Estimates for ideal, clean interfaces

Pm-3m CoGa(111) on P63/m Nb3S4(10-10) was studied in ML-estimated r2SCAN+rVV10, where its ideal work of separation (W_sep) equals 2.53 J m⁻².

tetragonal Ni2B(110)/cubic PdCu3(110) was studied in ML-estimated r2SCAN+rVV10, where its ideal work of separation (W_sep) equals 4.11 J m⁻².

the Ce(001)–CoSi(001) interface was studied in ML-estimated r2SCAN+rVV10 (remark: this method has passed no lab check, and failed one on pairs that react), where its separation work equals 3.48 J m⁻².

Within ML-estimated r2SCAN+rVV10, Fm-3m Rh(100) on Cmce LaOS(110) (remark: this method failed a lab check: work of separation) is found to have an ideal work of separation (W_sep) of 1.83 J m⁻².

Within ML-estimated r2SCAN+rVV10, Fm-3m Th(111) on I4/mcm CuAl2(110) is found to have an ideal work of separation (W_sep) of 2.61 J m⁻².

Within ML-estimated r2SCAN+rVV10, orthorhombic SiSe2(010)/cubic SnF3(100) is found to have an ideal work of separation (W_sep) of 0.31 J m⁻².

the Al3Sc(111)–4H-type SiC(10−10) interface was studied in ML-estimated r2SCAN+rVV10 (remark: this method failed its lab check), where its separation work equals 2.98 J m⁻².

P-3m1 MgBr2(0001) on F-43m ZnSe(100) was studied in ML-estimated r2SCAN+rVV10, where its ideal work of separation (W_sep) equals 0.19 J m⁻².

Within ML-estimated r2SCAN+rVV10, P63/mmc Dy(10-10) on Fm-3m LaMg3(100) is found to have an ideal work of separation (W_sep) of 1.91 J m⁻².

the Li(110)–LiTaO3(10−10) interface was studied in ML-estimated r2SCAN+rVV10 (remark: this method failed a lab check: a work of adhesion's change between two substrates), where its separation work equals 1.49 J m⁻².

Within ML-estimated r2SCAN+rVV10, tetragonal TiAl(110)/tetragonal NbIr(110) is found to have an ideal work of separation (W_sep) of 5.28 J m⁻².

Within ML-estimated r2SCAN+rVV10, tetragonal Nb5Te4(110)/tetragonal MgF2(100) (remark: this method failed a lab check: work of separation) is found to have an ideal work of separation (W_sep) of 0.35 J m⁻².

Within ML-estimated r2SCAN+rVV10, tetragonal IrO2(100)/rhombohedral LaCuO3(01-12) is found to have an ideal work of separation (W_sep) of 2.43 J m⁻².

cubic AuZn(100)/monoclinic CuAl(001) was studied in ML-estimated r2SCAN+rVV10, where its ideal work of separation (W_sep) equals 2.77 J m⁻².

P-3m1 Sc2C(01-11) on Pn-3m SiC2N4(110) was studied in ML-estimated r2SCAN+rVV10 (remark: this method failed a lab check: work of separation), where its ideal work of separation (W_sep) equals 1.18 J m⁻².

hexagonal Ta2GaC(0001)/TiSi2(001) (Cmcm) was studied in ML-estimated r2SCAN+rVV10, where its ideal work of separation (W_sep) equals 4.6 J m⁻².

orthorhombic Co2Si(101)/hexagonal Ti5Si3(10-11) was studied in ML-estimated r2SCAN+rVV10, where its ideal work of separation (W_sep) equals 4.75 J m⁻².

orthorhombic PtSi(011)/cubic MgPd(100) was studied in ML-estimated r2SCAN+rVV10, where its ideal work of separation (W_sep) equals 3.08 J m⁻².

tetragonal MgGeAs2(100)/hexagonal K3Bi(0001) was studied in ML-estimated r2SCAN+rVV10, where its ideal work of separation (W_sep) equals 0.98 J m⁻².

cubic SrN2O6(110)/cubic SrTiO3(110) was studied in ML-estimated r2SCAN+rVV10, where its ideal work of separation (W_sep) equals 0.73 J m⁻².

Within ML-estimated r2SCAN+rVV10, cubic Ho2O3(100)/cubic Rb2SnCl6(100) is found to have an ideal work of separation (W_sep) of 0.55 J m⁻².

the Ru(0001)–polar orthorhombic hafnia-type HfO2(100) interface was studied in ML-estimated r2SCAN+rVV10 (remark: this method failed a lab check: a work of adhesion's change between two substrates), where its separation work equals 1.55 J m⁻².

Fm-3m TbAs(100) on P-4m2 AlInAs2(100) [zincblende (110)] was studied in ML-estimated r2SCAN+rVV10 (remark: this method failed a lab check: work of separation), where its ideal work of separation (W_sep) equals 0.89 J m⁻².

Within ML-estimated r2SCAN+rVV10, hexagonal Ru(0001)/cubic LaZn(111) is found to have an ideal work of separation (W_sep) of 3.28 J m⁻².

Within ML-estimated r2SCAN+rVV10, tetragonal TiAl(110)/cubic RuTe2(100) (remark: this method failed a lab check: work of separation) is found to have an ideal work of separation (W_sep) of 1.97 J m⁻².

monoclinic Pt5Se4(001)/tetragonal WB(001) was studied in ML-estimated r2SCAN+rVV10, where its ideal work of separation (W_sep) equals 1.95 J m⁻².

cubic Ac(110)/tetragonal Ir3Si(110) was studied in ML-estimated r2SCAN+rVV10, where its ideal work of separation (W_sep) equals 4.06 J m⁻².

Within ML-estimated r2SCAN+rVV10, tetragonal TiAl(001)/cubic ZrC(100) is found to have an ideal work of separation (W_sep) of 3.39 J m⁻².

tetragonal Nb5Si3(110)/hexagonal Ti5Si3(10-10) was studied in ML-estimated r2SCAN+rVV10, where its ideal work of separation (W_sep) equals 4.39 J m⁻².

Sc(0001) on CoSi2(111) (fluorite structure) was studied in ML-estimated r2SCAN+rVV10 (remark: this method has passed no lab check, and failed one on pairs that react), where its separation work equals 3.93 J m⁻².

Within ML-estimated r2SCAN+rVV10, hexagonal Nb3S4(10-10)/monoclinic MgV2O6(001) (remark: this method failed a lab check: work of separation) is found to have an ideal work of separation (W_sep) of 1.72 J m⁻².

Within ML-estimated r2SCAN+rVV10, Pb(111) on CaF2(110) (fluorite structure) (remark: this method failed a lab check: a work of adhesion's change between two substrates) is found to have a separation work of 0.33 J m⁻².